Crystal  Symmetry  Case  Method  Remark  Result
fcc aluminum(111)/cubic thorium(IV) phosphide (100) interface  -  -  ML-r2SCAN+rVV10 with HSE06 band edges  this method failed a lab check  n-SBH -0.18 eV
glassy Ga19As17Sb14Te38Se12 (at.%)  -  -  an ML model of a learned potential  -  volumetric mass density 5.31 g/cc
bilayer NiAsSe3  -  -  ML-r2SCAN+rVV10  this method failed a lab check  reversible work of separation per unit interface area 0.311 J/m^2
B4CON2  I-42m  -  ML-r2SCAN+rVV10  -  E_f -1.22 eV atom⁻¹
Y21AlFeSi10  P4mm  -  ML-r²SCAN  -  E_f -0.60 eV atom⁻¹
Pb2OsGa6H  Cm  -  ML-r²SCAN  -  predicted band-gap energy 0.00 eV
Ag2InMg9Ca4Sr8  I-4m2  -  ML-r²SCAN  -  E_f -0.11 eV atom⁻¹
PdP2S6(001) surface  C2  from the bulk band edges  ML-HSE06  -  E_vac − E_VBM 6.50 eV
In0.1875Ga0.8125As0.25Sb0.75/AlGaAs (Al content 37.5%) heterojunction on a (110) GaAs0.34P0.66 substrate  -  -  ML-HSE06+SOC  this method failed a lab check  valence band offset of In0.1875Ga0.8125As0.25Sb0.75 with respect to Al0.375Ga0.625As 1.28 eV
Zr5Sc2Ge5Pt3(101) surface  Pnma  -  ML-RPBE  -  CO adsorption energy using the revised PBE functional of Hammer, Hansen and Nørskov -1.97 eV
Bi7Sn10Sr6Ba6  Cm  -  ML-r2SCAN+rVV10  -  bulk modulus B 34.5 GPa
hcp osmium(0001)/2H-AgAlO2(10-10) interface  -  -  ML-r2SCAN+rVV10 with HSE06 band edges  this method failed a lab check  n-SBH 1.04 eV